Estimates, from a fitted model

The ML-estimated Young's modulus of Ta0.92Pd0.08 equals 195 GPa. We take the ML-estimated band gap energy of SbSnCl0.15I0.85 to be 0.55 electron volts. Figure 3. Structure of Na3Nb2SiS11, whose ML-estimated energy gap is 2.05 eV. Among its properties, Mg0.72Sn0.28O has an ML-estimated band gap E_g of 3.10 electron volts.